Approximate values from a learned model for known or invented materials (not calculations)

ML-r2SCAN+rVV10 run on Cs₃IBr₂ (P-3m1, #164) finished: ΔE_f = -1.94 eV per atom
ML-DFT-r2SCAN run on Ag₄₃Ta₈Sc₂₉ (I-42m, #121) finished: ΔE_f = -0.13 eV per atom
ML-r2SCAN+U run on Li₂FeO₆P (P2₁/m, #11) finished: ΔE_f = -2.12 eV per atom
ML-DFT-r2SCAN run on Sn₃AuLa (C2/m, #12) finished: ΔE_f = -0.49 eV per atom
ML-DFT-r2SCAN run on AlAg₂Zr₂ (Immm, #71) finished: ΔE_f = -0.16 eV per atom
ML-DFT-HSE06 run on Al₄ZnSb₄Te (R3m, #160) finished: ΔE_f = -0.34 eV per atom
ML-DFT-r2SCAN run on Sr₂In₃Cu₄Si₁₃Ni₉Pt₃ (P4/nmm, #129) finished: ΔE_f = -0.51 eV per atom
ML-r2SCAN+rVV10 run on RbUBr6 (R-3) finished: ΔE_f = -1.62 eV per atom